Estimated by a model fitted to DFT

formula & symmetry & case & theory & remark & result \\
\hline
hexagonal La2O3 & - & Ba_La-N_i pair & surrogate HSE06 & shallow levels aren't counted & charge transition level (+1/0) below the conduction band minimum 3.21 eV \\
monoclinic HfO2 & - & interstitial Co beside Mg substituting for Hf & ML-predicted HSE06 & shallow levels aren't counted & -1/-2 level below the conduction band minimum 1.07 eV \\
InGaZnO4 & P2/m & substitutional Ca on the Ga site with the Li_i defect as its nearest neighbour, an ordered alloy & ML-HSE06 & shallow levels aren't counted & +1/0 transition level relative to the CBM (downward) 2.73 eV \\
bixbyite Sc2O3 & - & F substituting for O in the first coordination shell of an interstitial Li atom & ML-predicted HSE06 & shallow levels aren't counted & E_C − ε(+2/0) 0.86 eV \\